Estimated by a model fitted to DFT

According to ML-HSE06 hybrid DFT, a substitutional strontium impurity at the gallium site complexed with a substitutional yttrium impurity at the indium site in monoclinic InGaZnO₄ (P2/m, #10) (ordered alloy phase) has a binding energy (positive if they attract) (between neutral defects) of 0.06 eV.